Estimated by a model fitted to DFT

C2/m Pt3Si(11-1) on Cmce P(010) by ML-predicted r²SCAN+rVV10 (remark: this method failed a lab check: work of separation) → work of interfacial separation 1.61 J m⁻²
Fm-3m ZrO2(111) on Fm-3m Rb2PbCl6(111) by ML-predicted r²SCAN+rVV10 → work of interfacial separation 0.37 J m⁻²
P-3m1 NiTe2(0001) on C2/m Sc2Si2O7(110) by ML-predicted r²SCAN+rVV10 (remark: this method failed a lab check: work of separation) → work of interfacial separation 0.36 J m⁻²
Pmc21 ScAlN2(110) [wurtzite (10-10)] on Cmc21 Sr2Nb2O7(010) by ML-predicted r²SCAN+rVV10 → work of interfacial separation 1.36 J m⁻²
Fm-3m PtSn2(110) on Pm-3m CoGa(110) by ML-predicted r²SCAN+rVV10 → work of interfacial separation 2 J m⁻²
Ibam SiS2(100) on P63/mmc InSe(0001) by ML-predicted r²SCAN+rVV10 → work of interfacial separation 0.14 J m⁻²
cubic GaSb(110) on cubic SrO(100) by ML-predicted r²SCAN+rVV10 → work of interfacial separation 0.41 J m⁻²
Pnma CoB(001) on P-3m1 SiTe2(01-11) by ML-predicted r²SCAN+rVV10 → work of interfacial separation 2.48 J m⁻²
orthorhombic YGe₃(001) on tetragonal CuAu(001) by ML-predicted r²SCAN+rVV10 → work of interfacial separation 2.89 J m⁻²
I-4 Ni3P(100) on P21/m MoTe2(001) by ML-predicted r²SCAN+rVV10 → work of interfacial separation 1.24 J m⁻²
orthorhombic HfSi₂(010) on rhombohedral RbTmO₂(101̄4) by ML-predicted r²SCAN+rVV10 (remark: this method failed a lab check: work of separation) → work of interfacial separation 1.31 J m⁻²
Cmcm HfGe2(021) on P63/mcm Zr5Si3(10-10) by ML-predicted r²SCAN+rVV10 → work of interfacial separation 3.08 J m⁻²